Estimates, from a fitted model

ML-estimated lattice constant c [Å]
BaRu2O6 [P42/mnm] is 5.40
TbBe3As3 [P63/mmc] is 13.23
Fe1 O2 Se6 [P-62m, no. 189] is 7.74
Ba0.872Ca0.983Sr0.147C1.9Hf0.1O6 [P321, no. 150] is 10.34
Ag1 O2 Y1 [R-3m, no. 166] is 19.04
Hf3Al0.6Ge1.4 [P4/mbm, no. 127] is 4.310
Ca2 Cu2 O7 Tl1 Y1 [P4/mmm, no. 123] is 17.02
Tb6MgSi2Se12.6S1.4 [P63, no. 173] is 6.10
B2 Be2 Ca1 H1 Na1 O6 [P-31c, no. 163] is 8.26
Bi1 Si1 Tb2 [P4/nmm, no. 129] is 8.97
Cd1 K1 Sb1 [P63/mmc, no. 194] is 9.08
Au1 B4 Rh4 [P42/n, no. 86] is 5.24
Pb1 Pd2 Yb2 [P4/mbm, no. 127] is 3.923
F1 Mn1 Sb1 Sr1 [P4/nmm, no. 129] is 9.55
Al5 S6 [P-31c, no. 163] is 9.79
Al1 O4 Y1 [I41/amd, no. 141] is 9.91
B2 Rh10 Sm1 [I4/mmm, no. 139] is 6.56
Co1 I6 In4 [P4/mnc, no. 128] is 10.17
Ba3Ta2Zn0.84Cd0.16O9 [P-3m1, no. 164] is 7.53
Au1 Ca1 Er1 [P-62m, no. 189] is 5.27
SrCo0.11Ni1.89As2 [I4/mmm, no. 139] is 11.80
Ag1 F4 Gd1 [P-6, no. 174] is 6.87
Hf0.65Mo0.35SeO4 [I41/amd, no. 141] is 11.65
Nd2Fe14.3Cr2.7 [R-3m, no. 166] is 11.22